Approximate values from a learned model (not first-principles results)

Within ML-r2SCAN+rVV10, Cu2HgSiTe2S2 (Fmm2) is found to have an electron effective mass of 0.193 mₑ.

Within ML-DFT-r2SCAN, orthorhombic Mg₂PtLa₃ (Cmcm) is found to have a ΔE_f of -0.48 eV atom⁻¹.

Within ML-DFT-r2SCAN, the neutral copper vacancy (V_Cu) in hexagonal Sc₃CuGeS₇ (P6₃) (at the Cu-rich extreme) is found to have an E_f of 1.26 eV.

triclinic Rb₄TbVTeSe₅ (P-1) was studied in ML-r2SCANh, where its electronic dielectric constant equals 4.59.

Within ML-HSE06 + spin-orbit coupling, In0.625Ga0.375As0.4375P0.5625/Al0.5Ga0.5P on In0.125Ga0.875As(001) (remark: this method failed a lab check) is found to have a barrier height for holes going from In₀.₆₂₅Ga₀.₃₇₅As₀.₄₃₇₅P₀.₅₆₂₅ to Al₀.₅Ga₀.₅P of 0.37 eV.

triclinic Nd₃ZnGa₅Ni₁₀ (P1) was studied in ML-DFT-r2SCAN, where its compression modulus equals 125 GPa.

amorphous Ni83Hf13La4 oxide was studied in ML-r2SCAN+rVV10 (remark: a learned potential made the glass), where its Young modulus equals 110 GPa.

Within an ML model of a learned potential, amorphous GeSbTe (atomic ratio Ge:Sb:Te = 7:36:57) is found to have a mass per unit volume of 5.93 g cm⁻³.

Within ML-DFT-r2SCAN, amorphous TiSiB (atomic ratio Ti:Si:B = 49:39:12) (remark: a learned potential made the glass) is found to have a ΔE_form of -0.47 eV atom⁻¹.

Within ML-r2SCAN+rVV10, amorphous Ti₁₆.₇Si₁₆.₇O₆₆.₇ (remark: a learned potential made the glass) is found to have a density (d) of 2.87 g cm⁻³.

Within ML-GW (G0W0@r2SCAN), orthorhombic Ba₃Sr₅Zn₇Mo₂N₁₄ (Fmm2) is found to have a predicted band gap E_g of 2.56 eV.

Within ML-DFT-r2SCAN, NaGeS (Pnma) is found to have an electron effective mass of 0.41 mₑ.